Q: What does ML-DFT (r2SCAN) give for orthorhombic Mg2OS [Pna2_1] (temperature: 300)?
A: The lattice contribution to the thermal conductivity at 300 K (directional average, single isotope per element, r2SCAN + BTE) is 12 W/(m K).

Q: What does ML-HSE06 with spin–orbit coupling give for the InAlAs (In fraction 0.5625)–In0.375Al0.375Ga0.25As heterointerface grown on InP(001) (remark: this method failed a lab check)?
A: The valence band lineup (In0.5625Al0.4375As measured from In0.375Al0.375Ga0.25As) is -0.1 eV.

Q: What does ML-r2SCAN+rVV10 give for Tl2Ge3I8Br7 [C2/m]?
A: The CBM effective mass is 2.1 mₑ.

Task: estimate the ML-hybrid DFT (HSE06) result for trigonal Ta2CAs2 [P-3m1].
Answer: estimated E_gap 0.0 eV

Task: estimate the ML-DFT (r2SCAN) result for the neutral sulfur vacancy in hexagonal Sc3N2S [P6_3/mmc] (S-rich).
Answer: formation enthalpy 4.4 eV

Q: What does ML-r2SCAN+U give for tetragonal Gd2Au4O9 [P4_2/mnm]?
A: The modulus of rigidity (G) is 39 GPa.

Task: estimate the ML-HSE06 with spin–orbit coupling result for the InGaAs (In fraction 0.6875)–InAlAs (In fraction 0.875) heterointerface grown on InAs(001) (remark: this method failed a lab check).
Answer: valence band lineup (In0.6875Ga0.3125As measured from In0.875Al0.125As) 0.1 eV

Task: estimate the ML-DFT (r2SCAN) result for a Zr3Ta/a-ZrO2 gate stack, interfacial oxygen 7 nm⁻² (remark: a learned potential made the glass; this method failed a lab check).
Answer: metal gate effective work function 3.6 eV

Q: What does ML-DFT (r2SCAN) give for Li3Sb [P63/mmc]?
A: The lattice contribution to the thermal conductivity at 300 K (directional average, single isotope per element, r2SCAN + BTE) is 2.8 W/(m K).

Q: What does ML-r2SCAN+U give for a (121) slab of orthorhombic AlMoO3 [Pnma]?
A: The ionization potential is 5.2 eV.

Q: What does an ML model of a dielectric-dependent hybrid with spin–orbit coupling give for the KTa0.5Nb0.5O3–SrZr0.75Ge0.25O3 heterointerface grown on SrZr0.75Ge0.25O3(001) (remark: this method failed a lab check)?
A: The conduction band lineup (SrZr0.75Ge0.25O3 measured from KTa0.5Nb0.5O3) is 2.5 eV.

Q: What does ML-DFT (r2SCAN) give for Ba6Ge2ON [P4/mmm]?
A: The bulk modulus B is 40 GPa.

Task: estimate the ML-PBEsol with spin–orbit coupling result for tetragonal YZn3Al [I4mm].
Answer: electron-phonon resistivity at 300 K 12 micro-ohm cm

Q: What does ML-r2SCAN+rVV10 give for amorphous Na0.44Ge0.17Te0.25S0.14 (remark: a learned potential made the glass)?
A: The energy of formation ΔEf is -0.6 eV per atom.

Task: estimate the ML-DFT (r2SCAN) result for TlPaO4 [P4/mmm].
Answer: formation energy per atom -2.6 eV per atom

Task: estimate the ML-r2SCAN+rVV10 with HSE06 band edges result for Rb3AuO(110) (Pm-3m) contacted by K(110) (Im-3m) (remark: this method failed a lab check).
Answer: Schottky barrier Φn 0.0 eV

Task: estimate the ML-DFT (r2SCAN) result for a LaMg/a-ZrO2 gate stack, interfacial oxygen 2 nm⁻² (remark: a learned potential made the glass).
Answer: work of adhesion Wad for rigid separation 3.8 J m⁻²

Task: estimate the ML-DFT (r2SCAN) result for an AlIr/a-HfSiO4 gate stack (remark: a learned potential made the glass; this method failed a lab check).
Answer: metal gate effective work function 4.3 eV

Task: estimate the ML-r2SCAN+rVV10 result for cubic YBi3S6 [P-43m] (at 300 K).
Answer: isotopically pure κph 1.2 W/(m K)

Task: estimate the ML-DFT (r2SCAN) result for amorphous Cu66B15Ni19 (remark: a learned potential made the glass).
Answer: energy of formation ΔEf 0.1 eV per atom

Task: estimate the ML-DFT (r2SCAN) result for CsErP2O7 [P21/c].
Answer: formation energy per atom -2.9 eV per atom

Task: estimate the ML-DFT (r2SCAN) result for V2MoAl [Ama2].
Answer: bulk modulus B 184 GPa

Q: What does ML-hybrid DFT (HSE06) give for monoclinic CaUMo4O16 [P2/c]?
A: The high-frequency dielectric constant is 3.6.

Task: estimate the ML-hybrid DFT (HSE06) result for rhombohedral Rb6SnCl8 [R-3].
Answer: estimated E_gap 4.8 eV